Surrogate-model predictions

Calculations on a Fe–H defect pair (Fe(i)–H(i)) in zinc-blende indium(III) phosphide with estimated hybrid DFT (HSE06) (remark: shallow levels aren't counted) yield a (+/0) defect level above the top of the valence band of 1.23 eV.